Task: estimate the ML-HSE06 on a learned potential's paths result for O vacancy hopping in Al₇Tm₅Y₁₈O₄₅ (Pnma, No. 62) (ion charge: -2, path: the easiest).
Answer: migration barrier 0.82 eV

Q: What does ML-r2SCAN+rVV10 on a learned potential's paths give for O vacancy hopping in InSiO₃ (P3̄1m, No. 162) (ion charge: -2, path: the easiest)?
A: The migration barrier is 1.26 eV.

Q: What does ML-r2SCAN+rVV10 on a learned potential's paths give for Ag vacancy hopping in AgInTe₂ (silver indium telluride) (I4̄2d, No. 122) (ion charge: 1, path: the easiest)?
A: The migration barrier is 0.73 eV.

Q: What does ML-r2SCAN on a learned potential's paths give for Yᵢ diffusion in Y₃Ge₆N₁₁ (Fm3̄m, No. 225) (ion charge: 3, path: the easiest)?
A: The migration barrier is 2.18 eV.

Task: estimate the ML-r2SCAN on a learned potential's paths result for Ru vacancy hopping in RuZr (Fm3̄m, No. 225) (path: the easiest).
Answer: migration barrier 3.61 eV

Q: What does ML-HSE06 on a learned potential's paths give for Inᵢ diffusion in InLaN₂ (R3̄m, No. 166) (ion charge: 2, path: the easiest)?
A: The migration barrier is 0.74 eV.

Task: estimate the ML-HSE06 on a learned potential's paths result for Oᵢ diffusion in CaSc₂O₄ (calcium scandate) (Fd3̄m, No. 227) (ion charge: 1, path: the easiest).
Answer: migration barrier 0.69 eV

Task: estimate the ML-r2SCAN on a learned potential's paths result for Hf vacancy hopping in Hf₅P₃ (I4/mcm, No. 140) (path: the easiest).
Answer: migration barrier 1.76 eV

Q: What does ML-r2SCAN on a learned potential's paths give for H vacancy hopping in C₁₆H₁₂BrNO (P1̄, No. 2) (ion charge: 1, path: the easiest)?
A: The migration barrier is 0.73 eV.

Q: What does ML-HSE06 on a learned potential's paths give for Yb vacancy hopping in NbYb₃O₇ (C222₁, No. 20) (ion charge: 3, path: the easiest)?
A: The migration barrier is 2.02 eV.

Task: estimate the ML-HSE06 on a learned potential's paths result for Zn migration by the interstitial mechanism in Zn6MoWN8 (Pmn21) (charge: 2, path: the easiest).
Answer: migration barrier 0.32 eV

Task: estimate the ML-HSE06 on a learned potential's paths result for O vacancy hopping in MoBi₂O₆ (Aea2, No. 41) (ion charge: -2, path: the easiest).
Answer: migration barrier 0.43 eV

Task: estimate the ML-r2SCAN on a learned potential's paths result for Mn migration by the vacancy mechanism in Mn4Si7 (P-4c2) (charge: 2, path: the easiest).
Answer: migration barrier 2.30 eV

Q: What does ML-r2SCAN+rVV10 on a learned potential's paths give for Rb migration by the interstitial mechanism in Rb3Rh2H9 (P63/mmc) (charge: 1, path: the easiest)?
A: The migration barrier is 0.60 eV.

Q: What does ML-r2SCAN on a learned potential's paths give for N migration by the vacancy mechanism in TaN (Cmcm) (path: the easiest)?
A: The migration barrier is 3.24 eV.

Q: What does ML-HSE06 on a learned potential's paths give for In migration by the vacancy mechanism in InSbO4 (I41/amd) (charge: 3, path: the easiest)?
A: The migration barrier is 2.09 eV.

Task: estimate the ML-r2SCAN on a learned potential's paths result for Ca vacancy hopping in CaAl₂O₄ (monocalcium aluminate) (Fd3̄m, No. 227) (ion charge: 2, path: the easiest).
Answer: migration barrier 0.72 eV

Task: estimate the ML-r2SCAN on a learned potential's paths result for Co migration by the interstitial mechanism in NbCoAs (Pnma) (path: the easiest).
Answer: migration barrier 1.19 eV

Task: estimate the ML-r2SCAN on a learned potential's paths result for Zn migration by the vacancy mechanism in Zn3Pt (Pm-3m) (path: the easiest).
Answer: migration barrier 0.47 eV

Task: estimate the ML-r2SCAN on a learned potential's paths result for O vacancy hopping in TiCa₂O₄ (I4/mmm, No. 139) (ion charge: -2, path: the easiest).
Answer: migration barrier 0.59 eV

Q: What does ML-r2SCAN on a learned potential's paths give for N vacancy hopping in Zr₄CN₃ (Pm3̄m, No. 221) (path: the easiest)?
A: The migration barrier is 3.57 eV.

Q: What does ML-r2SCAN on a learned potential's paths give for Hg migration by the interstitial mechanism in HgS (F-43m) (charge: 2, path: the easiest)?
A: The migration barrier is 0.26 eV.

Task: estimate the ML-r2SCAN on a learned potential's paths result for Pt vacancy hopping in Pt₂LaB (P6₂22, No. 180) (path: the easiest).
Answer: migration barrier 1.31 eV

Q: What does ML-r2SCAN on a learned potential's paths give for Beᵢ diffusion in BeHg₃S₄ (C222₁, No. 20) (ion charge: 2, path: the easiest)?
A: The migration barrier is 0.82 eV.

Task: estimate the ML-r2SCAN on a learned potential's paths result for Ir vacancy hopping in IrRhLa₂O₆ (C2/m, No. 12) (ion charge: 2, path: the easiest).
Answer: migration barrier 2.56 eV

Task: estimate the ML-r2SCAN+rVV10 on a learned potential's paths result for Bi vacancy hopping in BiSbS₃ (P2/m, No. 10) (ion charge: 3, path: the easiest).
Answer: migration barrier 1.22 eV

Q: What does ML-r2SCAN+rVV10 on a learned potential's paths give for S vacancy hopping in Nb₂S (P4/nmm, No. 129) (path: the easiest)?
A: The migration barrier is 1.91 eV.

Q: What does ML-HSE06 on a learned potential's paths give for Ca migration by the vacancy mechanism in CaMg4O5 (R-3m) (charge: 2, path: the easiest)?
A: The migration barrier is 1.48 eV.

Q: What does ML-r2SCAN on a learned potential's paths give for O migration by the vacancy mechanism in Sr3Ge2O7 (Cmcm) (charge: -2, path: the easiest)?
A: The migration barrier is 0.61 eV.

Task: estimate the ML-r2SCAN on a learned potential's paths result for O vacancy hopping in YInO₃ (yttrium indium oxide) (Pnma, No. 62) (ion charge: -2, path: the easiest).
Answer: migration barrier 0.46 eV

Task: estimate the ML-r2SCAN on a learned potential's paths result for Au migration by the vacancy mechanism in LaAuNi (P-62m) (path: the easiest).
Answer: migration barrier 0.81 eV

Q: What does ML-r2SCAN on a learned potential's paths give for Sn vacancy hopping in SnGe₂O₆ (C2/c, No. 15) (ion charge: 2, path: the easiest)?
A: The migration barrier is 2.12 eV.